According to ML-r2SCAN+rVV10, a (110)-oriented Br2GeTe surface in I-42d, no. 122 (from the bulk band edges) has an ionization potential (IP) of 6.07 eV.